These calculated values have been blurred a little, so none is exact.

The transition level above valence band (0/-1) obtained with approximate DFT-r2SCAN for Al$_{\mathrm{Hf}}$ in o-hafnium oxide (Pca2$_{1}$) is 0.15 eV.
With approximate DFT-HSE06, the binding energy (positive if they attract) (between neutral defects) for a V$_{\mathrm{N}}$-Mn$_{\mathrm{Ga}}$ pair in wurtzite gallium nitride (P6$_{3}$mc) is 2.51 eV.
The value we adopt for the approximate DFT-r2SCAN segregation energy (from the interior of Ge) of C in place of Ge or Si at the interface of Si0.5Ge0.5 on Ge(001) (1.55×10¹⁴ per cm²) (remark: the alloy is an ordered stand-in) is -0.22 eV.
Method: approximate DFT-HSE06; property: binding energy (positive if they attract) (Fermi level at mid-gap); structure: a Nb$_{\mathrm{Zr}}$-Ge$_{\mathrm{Zr}}$ pair in m-zirconia; value: about -0.21 eV.
Modelling Ti with Cd in solid solution (900 K) with approximate DFT-r2SCAN, one finds that the segregation energy at the deepest site is -0.26 eV.
Evaluating the binding energy (positive if they attract) (between neutral defects) for a Ta$_{\mathrm{Zr}}$-Cl$_{\mathrm{O}}$ pair in monoclinic zirconia (P2$_{1}$/c) with approximate DFT-HSE06 gives 0.41 eV.
Based on approximate r2SCAN+rVV10 with HSE06 band edges, the hole barrier from the lower sheet into the upper for In2Se3-tet on ZrNI (remark: this method failed a lab check: barrier for holes) is estimated at -0.10 eV.
The approximate r2SCAN with HSE06 band edges hole barrier for Pt/Si(110) is 0.12 eV.
For Cu migration by the interstitial mechanism in ZnO (P63mc, wurtzite, charge +1), the upper bound on the migration barrier (in all three dimensions) expected from approximate DFT-r2SCAN is 0.6 eV.
Within approximate DFT-HSE06, the binding energy (positive if they attract) (Fermi level at the valence band's top) for Sn on In's site next to a vacancy of In in InGaZnO4 (P2/m, an ordered alloy) (remark: Sn_In–v_In(+2) can rearrange into a lower defect; the host may rearrange around Sn_In–v_In(+2); a lower state of Sn_In–v_In(+2) may be missing; the host may rearrange around v_In(0)) comes to about 0.74 eV.
